Estimated by a model fitted to DFT

formula & symmetry & system & functional & remark & result \\
\hline
monoclinic HfO2 & P21/c & interstitial Ni next to interstitial O & ML-estimated DFT-HSE06 & shallow levels aren't counted & transition level above valence band (0/-1) 2.89 eV \\
4H-silicon carbide & - & vacancy–phosphorus defect pair (v$_{C}$–P$_{Si}$) & ML-DFT-HSE06 & shallow levels aren't counted & transition level above valence band (0/-1) 2.29 eV \\
wurtzite gallium nitride & - & potassium–titanium defect pair (K$_{i}$–Ti$_{Ga}$) & estimated DFT-HSE06 & shallow levels aren't counted & transition level above valence band (+2/+1) 2.31 eV \\